According to ML-r2SCAN+rVV10, Ge4Se3Sn8Te9 (space group P21) (temperature: 300) has a r2SCAN-BTE orientationally averaged lattice thermal conductivity at room temperature in the isotopically pure limit of 0.83 W m-1 K-1.